Estimated by a model fitted to DFT

| Crystal | Space group | Case | Functional | Remark | Result |
|---|---|---|---|---|---|
| zinc-blende CdTe | F-43m | complex of a P atom occupying a Cd site and Sn replacing a Cd atom | ML-predicted HSE06 | - | reaction energy gain for P_Cd(+1) + Sn_Cd(+2) → P_Cd–Sn_Cd(+3) -0.25 eV |
| rutile GeO2 | - | complex of the Co_i defect and one Al atom in place of a host Ge atom at nearest-neighbour separation | surrogate HSE06 | shallow levels aren't counted | transition level above valence band (+2/+1) 0.98 eV |
| YOF | - | Pd_i in charge state +1, rhombohedral | ML-r2SCAN | - | long-range migration barrier 1.68 eV |
| hexagonal La2O3 | - | single Sc atom replacing La directly beside a single Ca atom replacing La | surrogate HSE06 | - | association energy for Ca_La(0) + Sc_La(0) → Ca_La–Sc_La(0) 0.3 eV |